ML estimates for real and hypothetical materials.

When BaLaMnSnO6 (Cm, monoclinic) is calculated with ML-r²SCAN+U and HSE06, the static k value is 21.6.
We ran ML-r²SCAN+rVV10 with HSE06 band edges on a niobium diselenide contact to 1L-GaSe (remark: this method failed a lab check) and found that its φBn is 2.16 eV.